formula; symmetry; case; method; remark; result
C3H8N4O2S; #14; (1 0 0) surface plane; ML-r²SCAN+rVV10; -; ionization potential 5.67 eV
Cs2ZnFe(CN)6; #225; -; ML-DD-r²SCANH with spin-orbit coupling; -; predicted band gap 7.60 eV
a-Al28Ga25Te47; -; -; ML-r²SCAN+rVV10; a learned potential made the glass; Young's modulus 41.2 GPa
ScGeF7; #4; -; ML-r²SCAN+rVV10; without LO-TO splitting; highest zone-center phonon frequency 709 cm⁻¹
K2MgSi5O12; #13; Si-on-Mg antisite defect, in the growth that favours it most; ML-r²SCAN with HSE06 band edges; further charges may be stable; formation energy with Fermi level in mid gap 1.93 eV
Ba3Mn4Hg2As4; C2/m; -; ML-PBEsol; -; shear modulus 23.9 GPa
Ba2ZnP2; #139; neutral vacant P site, P-rich; ML-r2SCAN; -; formation energy 2.47 eV
TbRu9Ge4; I4/mcm; (110) surface; ML-RPBE; -; adsorption energy of O by RPBE -0.56 eV
LaNi12; #225; -; ML-r2SCAN; -; shear modulus 73 GPa
HgAs4; P212121; As migration by the vacancy mechanism, charge: 2, path: the easiest; ML-r²SCAN on a learned potential's paths; -; migration barrier 0.51 eV
amorphous SiO2/HfO2 interface modified by an oxide layer of 50 at.% Ca and 50 at.% W on a cation basis; -; -; ML-r2SCAN; "a learned potential made the glass; this method failed a lab check; the HfO2 is largely crystalline"; threshold shift -0.493 V
Mg3Si3SbAs2P5; #2; (1 -1 0) surface plane; ML-RPBE; -; adsorption energy of N by RPBE 0.39 eV